Surrogate-model predictions

- C2/m Ni3Sn4(001) on Pnma Ni2Ge(001): ML-r²SCAN+rVV10 work of separation 2.87 J/m²
- copper gallium sulfide (110) (I4̄2d)/calcium pyrotantalate (110) (Fd3̄m) stack: ML-r²SCAN+rVV10 work of separation 0.73 J/m²
- strontium(001) coating on rock salt-type strontium oxide (001): ML-r²SCAN+rVV10 (remark: this method failed a lab check: a work of adhesion's change between two substrates) work of separation 0.56 J/m²
- molybdenum diboride (101̄1) (R3̄m)/zinc carbonate (101̄4) (R3̄c) stack: ML-r²SCAN+rVV10 (remark: this method failed a lab check: work of separation) work of separation 1.27 J/m²